Approximate values: calculated results with some random noise added.

For substitutional Se on the As site at the In0.5Al0.5As/In0.5Ga0.5As(001) interface (impurity sheet density 0.72×10¹⁴ cm⁻²), the approximate DFT-r2SCAN interface segregation energy with respect to a bulk-like site in In0.5Ga0.5As is about -0.03 eV.
Density functional theory with approximate DFT-r2SCAN puts the 3D migration barrier for Sb(i) diffusion in 3C-carborundum (F-43m, triply positive) (remark: r2SCAN's barrier changed by -0.59 eV from the smaller supercell to the larger, so it may not be converged in the cell's size; In r2SCAN a form with the displaced host atom further from the guest, or the host further rearranged, lies up to 0.5 eV below the lowest compact form) at 3.6 eV.
The migration energy (E_m) parallel to [0 0 1] obtained with approximate DFT-HSE06 for interstitial vanadium diffusion in β-gallium sesquioxide (C2/m, triply positive, unpaired electrons: 2) (remark: In r2SCAN a form with the displaced host atom further from the guest, or the host further rearranged, lies up to 0.2 eV below the lowest compact form) is about 0.7 eV.
In the case of YOI on SnS2, the conduction band offset E_c(YOI) − E_c(SnS2) from approximate r²SCAN+rVV10 with HSE06 band edges is about 2.4 eV.
Within approximate DFT-HSE06, the binding energy E_b for neutral defects (isolated defects minus complex) for Ge(Ga)-Fe(Ga) in GaN (gallium mononitride) comes to about 0.79 eV.
Going by approximate DFT-HSE06, the binding energy E_b for neutral defects (isolated defects minus complex) for H(i)-C(Si) in beta-trisilicon tetranitride should be 2.1 eV.
Entry for the interface of AlAs on GaAs(001): approximate DFT-r2SCAN conduction band offset E_c(AlAs) − E_c(GaAs) = about 0.36 eV.
The approximate DFT-r2SCAN result for the upper bound for the barrier height of long-range 3-D migration of Si migration by the vacancy mechanism in AlN (P63mc, wurtzite, on Al's site, paired with a vacancy of Al, charge -2) is 3.67 eV.
Approximate HSE06+SOC valence band offset E_v(In0.1875Al0.8125P) − E_v(In0.375Al0.625P) for the junction between In0.1875Al0.8125P and In0.375Al0.625P, coherently strained to (001)-oriented GaAs0.875P0.125: -0.25 eV.
As for B replacing Al or Ga at the interface of AlN grown on GaN(0001) (impurity sheet density 2.85×10¹⁴ cm⁻²), the interface segregation energy with respect to a bulk-like site in GaN with approximate DFT-HSE06 comes out at about 0.0 eV.
As for Mg dissolved in Au at 900 K, the grain boundary segregation free energy with approximate DFT-r2SCAN comes out at -0.26 eV.
The approximate r²SCAN (Ansatz, on a learned potential's structure, mesh ang: 24) prediction for the grain boundary segregation energy per defect of a Σ5(210) grain boundary in Ir with substitutional Cl at the loose site is about -2.32 eV.
The table lists the approximate DFT-r2SCAN solute segregation energy ΔE_seg referenced to a bulk-like site in Si for the Si0.5Ge0.5/Si(111) heterojunction with Zn on an interfacial Ge or Si site (impurity sheet density 1.95×10¹⁴ cm⁻²) (remark: the alloy is an ordered stand-in) as -0.50 eV.
In approximate r²SCAN (Ansatz, on a learned potential's structure, mesh ang: 32), the grain boundary segregation energy per defect associated with a Σ13(134) grain boundary in Mo with a vacancy at the tight site in a 2-fold supercell is about -0.19 eV.
If you need the valence band offset E_v(In0.875Al0.125As0.5625P0.4375) − E_v(InP) for In0.875Al0.125As0.5625P0.4375/InP on InP(001), approximate HSE06+SOC gives 0.20 eV.
The interface segregation energy with respect to a bulk-like site in GaN that approximate DFT-r2SCAN assigns to substitutional P on the N site at the In0.25Ga0.75N/GaN(0001) interface (impurity sheet density 2.85×10¹⁴ cm⁻²) is about -0.4 eV.
Density functional theory with approximate DFT-r2SCAN puts the interface segregation energy with respect to a bulk-like site in In0.5Ga0.5As for substitutional Te on the As site at the In0.5Al0.5As/In0.5Ga0.5As(001) interface (impurity sheet density 0.72×10¹⁴ cm⁻²) at 0.13 eV.
